Values estimated by a neural network for materials that may not exist

At the ML-r2SCAN+rVV10 level, orthorhombic Nd₂S₃ shows an electron DOS effective mass of 0.5 m₀.
At the ML-r2SCAN+rVV10 shifted to the HSE06 gap level, RbZnCl₃ (space group C2/m, No. 12) shows an α at 589 nm (direct transitions only) of 0 per μm.
According to ML-r2SCAN+rVV10, VTe₂I₄Br₂ (space group P4, No. 75) has an elastic constant C44 of 6 GPa.
According to ML-DFT (r2SCAN), MnAuHg (space group I4mm) has a Debye temperature of 163 K.
According to ML-PBE0, Ba₃Si₆O₇(ZrN₂)₂N₄ (space group P1, No. 1) has a predicted band gap with SOC of 5.1 eV.
At the ML-hybrid DFT (HSE06) level, Sr₂Zn(BO₃)₂(2 0 1̄) surface (space group C2/m, No. 12) (from the bulk band edges) shows an electron affinity χ of 1.5 eV.
According to ML-r2SCAN+rVV10, Pnma BaSi2O5(100) on C2221 Y3TaO7(110) has an interfacial dipole shift of -2.1 eV.
According to ML-r2SCAN+rVV10, FrCl (space group Pm3̄m, No. 221) has a hydrostatic bulk modulus of 22 GPa.